Neural-network predictions (not calculations):

Calculations on trigonal Be4FePd2Pt (#164) with ML-r2SCAN meta-GGA yield a K_0 of 174 GPa.
Calculations on Lu3Si5 in contact with F-terminated diamond(001) with ML-r2SCAN meta-GGA yield an interfacial energy γ of -2.9 J/m2.
Calculations on amorphous ZrO2 covered by crystalline W3Nb with ML-r2SCAN meta-GGA (remark: a learned potential made the glass) yield an unrelaxed work of separation of 3.3 J/m2.
With ML-r2SCAN meta-GGA, we obtain for monoclinic PdPt3Au (#12) an electrical resistivity at 300 K of 20 μΩ·cm.